{"compound": "rhodium gallium oxide Rh2Ga4O9", "space_group": "C2/m", "system": "carriers: electrons", "method": "ML-HSE06 with spin-orbit coupling where it matters", "electron effective mass m* [m0]": 0.82}
{"compound": "H3C9Se9Br2Cl", "space_group": "Amm2", "method": "ML-r²SCAN+rVV10", "electron effective mass m* [m0]": 1.47}
{"compound": "C24H16CoN10Ir2", "space_group": "P-1", "method": "ML-r²SCAN+rVV10", "electron effective mass m* [m0]": 11.6}
{"compound": "H3La2S3Y", "space_group": "P-6m2", "method": "ML-r2SCAN", "electron effective mass m* [m0]": 0.57}
{"compound": "sodium tantalum sulfide Na3TaS4", "space_group": "I4_1cd", "method": "ML-r²SCAN+rVV10", "electron effective mass m* [m0]": 1.53}
{"compound": "CaCl21Cs9Cu6LaRb", "space_group": "P2/m", "method": "ML-r²SCAN+rVV10", "electron effective mass m* [m0]": 2.70}
{"compound": "magnesium vanadium oxide Mg5VO6", "space_group": "R3m", "method": "ML-r²SCAN+U", "electron effective mass m* [m0]": 0.38}
{"compound": "AuBiGeLa2S7", "space_group": "I4/m", "method": "ML-r2SCAN", "electron effective mass m* [m0]": 0.62}
{"compound": "Ca3P2S8", "space_group": "P-3m1", "method": "ML-r2SCAN", "electron effective mass m* [m0]": 0.59}
{"compound": "erbium manganese aluminum sulfide Er2MnAl2S7", "space_group": "P3c1", "method": "ML-r2SCAN", "electron effective mass m* [m0]": 1.26}
{"compound": "ScGaSiO5", "space_group": "Pnnm", "method": "ML-r2SCAN", "electron effective mass m* [m0]": 0.57}
{"compound": "CaSc2HfO6", "space_group": "R3", "method": "ML-r²SCAN+U", "electron effective mass m* [m0]": 4.2}
{"compound": "bismuth magnesium telluride Bi2Mg8Te5", "space_group": "P3m1", "method": "ML-r²SCAN+rVV10", "electron effective mass m* [m0]": 0.219}
{"compound": "strontium zirconium fluoride Sr2ZrF8", "space_group": "C2/m", "method": "ML-r2SCAN", "electron effective mass m* [m0]": 11.3}
{"compound": "calcium lutetium oxide CaLu2O4", "space_group": "Fd-3m", "method": "ML-r2SCAN", "electron effective mass m* [m0]": 0.44}
{"compound": "tin hafnium sulfide Sn2HfS6", "space_group": "Pnnm", "method": "ML-r²SCAN+U", "electron effective mass m* [m0]": 0.54}
{"compound": "praseodymium oxide Pr2O3", "space_group": "Ia-3", "method": "ML-r2SCAN", "electron effective mass m* [m0]": 0.58}
{"compound": "calcium indium aluminum sulfide CaInAlS4", "space_group": "Cmcm", "method": "ML-HSE06 with spin-orbit coupling where it matters", "electron effective mass m* [m0]": 0.33}
{"compound": "KCu3O2", "space_group": "I41/acd", "method": "ML-r²SCAN+U", "electron effective mass m* [m0]": 0.88}
{"compound": "Ge3H8MnO6Ta2", "space_group": "P2_12_12_1", "method": "ML-r²SCAN+rVV10", "electron effective mass m* [m0]": 3.6}
{"compound": "Ba2LuWO6", "space_group": "R-3m", "method": "ML-r²SCAN+U", "electron effective mass m* [m0]": 1.25}
{"compound": "Y4Mg3Al2Cl24", "space_group": "C2/c", "method": "ML-r²SCAN+rVV10", "electron effective mass m* [m0]": 5.3}
{"compound": "silver bismuth fluoride AgBiF4", "space_group": "I4_1md", "method": "ML-r2SCAN", "electron effective mass m* [m0]": 1.77}
{"compound": "Pd2V2O7", "space_group": "C2/m", "method": "ML-r2SCAN", "electron effective mass m* [m0]": 1.47}